Surrogate-model predictions for known or invented materials

With ML-r²SCAN on a learned potential's paths, we obtain for yttrium vacancy migration in orthorhombic yttrium silicide Y₂Si (#51) (path: the easiest) an activation energy for migration of 0.79 eV.

With ML-HSE06 on a learned potential's paths, we obtain for migration of the yttrium interstitial in cubic Y₂C₂O₇ (#227) (ion charge: 3, path: the easiest) an activation energy for migration of 2.36 eV.

Calculations on oxygen vacancy migration in orthorhombic holmium gallium oxide Ho₃GaO₆ (#36) (ion charge: -2, path: the easiest) with ML-HSE06 on a learned potential's paths yield an activation energy for migration of 0.85 eV.

With ML-HSE06 on a learned potential's paths, we obtain for O migration by the vacancy mechanism in In3GdO6 (Ia-3) (charge: -2, path: the easiest) an activation energy for migration of 0.77 eV.

With ML-r²SCAN+rVV10 on a learned potential's paths, we obtain for germanium vacancy migration in triclinic Ge₄OS₃ (#2) (ion charge: 2, path: the easiest) an activation energy for migration of 0.78 eV.

Calculations on Tl migration by the vacancy mechanism in TlSrVO5 (C2/c) (charge: 2, path: the easiest) with ML-r²SCAN+rVV10 on a learned potential's paths yield an activation energy for migration of 1.25 eV.

With ML-HSE06 on a learned potential's paths, we obtain for migration of the tellurium interstitial in cubic manganese beryllium telluride Mn₇BeTe₈ (#216) (path: the easiest) an activation energy for migration of 0.35 eV.

With ML-HSE06 on a learned potential's paths, we obtain for oxygen vacancy migration in monoclinic BTaO₄ (#12) (ion charge: -2, path: the easiest) an activation energy for migration of 1.04 eV.

With ML-r²SCAN+rVV10 on a learned potential's paths, we obtain for germanium vacancy migration in rhombohedral CoGe₂Se₂S (#160) (ion charge: 2, path: the easiest) an activation energy for migration of 0.92 eV.

With ML-r²SCAN+rVV10 on a learned potential's paths, we obtain for migration of the sulfur interstitial in rhombohedral niobium sulfide NbS₂ (#160) (path: the easiest) an activation energy for migration of 0.45 eV.

Calculations on silver vacancy migration in tetragonal silver mercury aluminum selenide AgHg₂AlSe₄ (#121) (ion charge: 1, path: the easiest) with ML-HSE06 on a learned potential's paths yield an activation energy for migration of 0.80 eV.

With ML-r²SCAN+U on a learned potential's paths, we obtain for migration of the palladium interstitial in trigonal palladium manganese iron fluoride PdMnFeF₆ (#150) (ion charge: 1, path: the easiest) an activation energy for migration of 0.36 eV.

Calculations on nitrogen vacancy migration in tetragonal scandium nitride Sc₂N (#136) (path: the easiest) with ML-r²SCAN on a learned potential's paths yield an activation energy for migration of 3.16 eV.

Calculations on strontium vacancy migration in orthorhombic strontium molybdenum oxide Sr₄Mo₂O (#33) (ion charge: 2, path: the easiest) with ML-HSE06 on a learned potential's paths yield an activation energy for migration of 0.45 eV.

With ML-r²SCAN+rVV10 on a learned potential's paths, we obtain for Cu migration by the interstitial mechanism in Cu2HgBeSe4 (Pmn21) (path: the easiest) an activation energy for migration of 0.21 eV.

With ML-r²SCAN on a learned potential's paths, we obtain for titanium vacancy migration in D88 Ti₅Si₃ (path: the easiest) an activation energy for migration of 1.58 eV.